Compound; Space group; Case; Theory; Defect formation energy E_form of a closely spaced antisite pair [eV]
Pb2AlNbO6; No. 225; paired Al-on-Nb and Nb-on-Al antisites, charge: 0; ML-r2SCAN; 0.7
Be2P2Se6; No. 148; paired P-on-Se and Se-on-P antisites, charge: 0; ML-r2SCAN+rVV10; 2.8
CeNiBi; No. 216; paired Bi-on-Ce and Ce-on-Bi antisites, charge: 0; ML-r2SCAN+rVV10; 4.9
MgIn4P4Te; No. 156; paired Te-on-In and In-on-Te antisites, charge: 0; ML-r2SCAN+rVV10; 3.5
P9H17NO6; P21; N and O on each other's sites, charge: 0; ML-r2SCAN+rVV10; 0.4
Pd6Zn5; No. 11; paired Pd-on-Zn and Zn-on-Pd antisites, charge: 0; ML-r2SCAN; 0.8
spinel Ni2GeO4; -; paired Ni-on-Ge and Ge-on-Ni antisites, charge: 0; ML-r2SCAN+U; 2.9
Na2PbS2; No. 147; paired Na-on-Pb and Pb-on-Na antisites, charge: 0; ML-r2SCAN; 0.5